Estimated by a model fitted to DFT

Task: estimate the surrogate r2SCAN result for Cr on the C site paired with a C vacancy carrying total charge +2 in 3C-SiC.
Answer: migration enthalpy 6.16 eV

Task: estimate the ML-HSE06 result for a nearest-neighbor pair of a W atom occupying a Hf site and a Li atom occupying a Hf site in monoclinic HfO2.
Answer: binding energy (positive if they attract) (Li_Hf(0) + W_Hf(+2) → Li_Hf–W_Hf(+2)) 0.36 eV

Task: estimate the surrogate HSE06 result for substitutional Hf on the Al site as a nearest neighbour of a single La atom replacing Al in θ-Al2O3 (C2/m) (remark: shallow levels aren't counted).
Answer: ε(+2/+1) measured down from the conduction band edge 6.33 eV

Q: What does ML-estimated HSE06 give for a nearest-neighbor pair of scandium in place of one zirconium atom and aluminum in place of one zirconium atom in Hf0.5Zr0.5O2 in hafnia's polar orthorhombic form, with Hf and Zr in alternate (001) planes?
A: The charge-conserving binding energy for Al_Zr(-1) + Sc_Zr(-1) → Al_Zr–Sc_Zr(-2) is -0.08 eV.